Machine-learned estimates follow: all values approximate what the named method would give, and none is a calculation or measurement. Some random noise has been added.

Note on a single S atom replacing Si and the Li interstitial side by side in SiGe (remark: all defects neutral): binding energy with surrogate HSE06 is 0.9 eV.
System: Cr substituting for Al and a vacancy on the As sublattice in adjacent positions in the zinc-blende AlAs lattice; functional: surrogate HSE06; binding energy (drop in energy from two distant neutral defects to one neutral pair): 0.6 eV.
This section concerns a pair of adjacent defects in 4H-SiC comprising one H atom in place of a host C atom and the Zn_i defect (remark: all defects neutral), whose defect-pair binding energy in surrogate HSE06 is 4.0 eV.
The surrogate HSE06 result for the association energy (energy released on pairing, with all species neutral) of F substituting for O as a nearest neighbour of a single B interstitial in polar orthorhombic HfO2 is -0.48 eV.
Density functional theory with surrogate HSE06 puts the binding energy for a defect pair in TiO2 (P42/mnm) with the Se_O substitutional defect next to Sr substituting for Ti (remark: all defects neutral) at 1.0 eV.
Going by surrogate HSE06, the binding energy (energy released when two neutral defects form a neutral pair) for the 1NN complex of one La atom in place of a host Ge atom with vanadium on the Ge sublattice in SiGe (F-43m) should be 2.2 eV.
Evaluating the defect binding energy (pair and separate parts all uncharged, positive means bound) for the nearest-neighbour pair of the B_Be substitutional defect and one N atom in an interstitial position in BeO (P63mc) with surrogate HSE06 gives 5.6 eV.
In the surrogate r2SCAN+rVV10 description of Au(001) on ZnF2(110) (rutile structure) with C at a dose of 9.7e14 cm^-2 trapped beneath the film (remark: this method failed a lab check: a work of adhesion's change between two substrates), the relaxed work of separation is about 0.39 J/m2.
Surrogate HSE06 puts the interstitial binding energy (relative to the existing neutral cluster and a distant neutral interstitial, positive if bound) for the dopant-decorated vacancy CV in Si (Fd-3m) with the Cl_i defect attached at about 3.9 eV.
